# A fitted model's guesses for materials that may not exist

With ML-r2SCAN+rVV10 and HSE06, we obtain for magnesium thiochromite (space group Fd-3m) an optical permittivity ε_opt of 6.54.
With ML-r2SCAN, quasi-harmonic to first order, we obtain for LiSb4O9 (space group P2/c) a mean linear thermal expansion coefficient at room temperature from r2SCAN of 7.4 ppm/K.